Machine-learning estimates, not calculations

Formula; Method; Remark; Result
Pm-3n Nb3Ge(110) on Fd-3m Lu2Ti2O7(110); ML-estimated r²SCAN+rVV10; this method failed a lab check: work of separation; work of separation (WoS) 1.79 J/m^2
B1 ThSe(100)/D019 Ti3Al(10-10) interface; ML-estimated r²SCAN+rVV10; -; work of separation (WoS) 2.24 J/m^2
body-centered cubic Ta(100)/cubic C(100) interface; ML-estimated r²SCAN+rVV10; this method failed a lab check: work of separation; work of separation (WoS) 6.14 J/m^2
cubic AgBr(100)/tetragonal AgLaOS(102) interface; ML-estimated r²SCAN+rVV10; -; work of separation (WoS) 0.91 J/m^2
P63/mmc Ti(10-10) on Fm-3m Co2FeAl(100); ML-estimated r²SCAN+rVV10; -; work of separation (WoS) 5.52 J/m^2
cubic KHgF3(110)/tetragonal CuInS2(110) interface; ML-estimated r²SCAN+rVV10; -; work of separation (WoS) 0.95 J/m^2
B1 NdTe(100)/hexagonal Ti(0001) interface; ML-estimated r²SCAN+rVV10; -; work of separation (WoS) 2.06 J/m^2
P6/mmm MgB2(10-10) on Pm-3m NdCd(100); ML-estimated r²SCAN+rVV10; -; work of separation (WoS) 3.63 J/m^2
cubic TiN(100)/rutile-type CoF2(110) interface; ML-estimated r²SCAN+rVV10; this method failed a lab check: work of separation; work of separation (WoS) 1.35 J/m^2
cubic PrB6(111)/cubic NdB6(111) interface; ML-estimated r²SCAN+rVV10; -; work of separation (WoS) 2.8 J/m^2
α-V3S(110)/body-centered cubic Mo(111) interface; ML-estimated r²SCAN+rVV10; -; work of separation (WoS) 3.96 J/m^2
orthorhombic Ti3B4(001)/face-centered cubic Au(110) interface; ML-estimated r²SCAN+rVV10; -; work of separation (WoS) 3.47 J/m^2
hexagonal TaB2(0001)/tetragonal Ba2CaWO6(101) interface; ML-estimated r²SCAN+rVV10; this method failed a lab check: work of separation; work of separation (WoS) 0.98 J/m^2
cubic SrS(100)/orthorhombic CaNb2O4(100) interface; ML-estimated r²SCAN+rVV10; -; work of separation (WoS) 0.7 J/m^2
Au(111) coating on NiGe(111); ML-estimated r²SCAN+rVV10; this method has passed no lab check, and failed one on pairs that react; interfacial cleavage energy 2.18 J/m^2
tetragonal Cu2ZnGeSe4(001)/tetragonal BaWO4(001) interface; ML-estimated r²SCAN+rVV10; -; work of separation (WoS) 0.56 J/m^2